Machine-learning estimates for materials that may not exist (not first-principles results)

Calculations on the sodium cerium silver bromide NaCeAgBr6 (P63) with ML-HSE06 yield a predicted band gap of 1.72 eV.
Calculations on SrHo4Co2Cu2Ge8 (Amm2) with ML-HSE06 (remark: 4f levels left out) yield a predicted band gap of 0.00 eV.
With ML-HSE06, we obtain for a-Te-Ga-Se-Sb (19 at.% Ga, 13 at.% Se and 4 at.% Sb, balance Te) (remark: a learned potential made the glass) a predicted band gap excluding tail states of 1.32 eV.
Calculations on amorphous yttrium tellurium hafnium oxide (Te/(Y+Te+Hf) = 0.21, Hf/(Y+Te+Hf) = 0.16) with ML-r²SCAN+rVV10 (remark: a learned potential made the glass) yield an energy of formation of -3.26 eV per atom.
With an ML model of the study of a defect (r²SCAN, against HSE06's band edges), we obtain for N_i in scheelite-type hafnium germanate (remark: further charges may be stable) a ΔHf of the defect at EF = E_VBM + Eg/2 in its most favorable growth limit of 6.38 eV.
With ML-r²SCAN with HSE06 band edges, we obtain for ZrMo2 on AlGaN2(0001) (remark: this method failed a lab check) an n-type barrier height of 1.13 eV.
With ML-r2SCAN, we obtain for the (110) face of Sr3As4S9 (Pna21) (from the bulk band edges) an IP of 5.59 eV.
With ML-r2SCAN, we obtain for the (110) face of V-Ni compound V4Ni5 (I4/mmm) a ΔE_H* (r2SCAN) of -0.99 eV.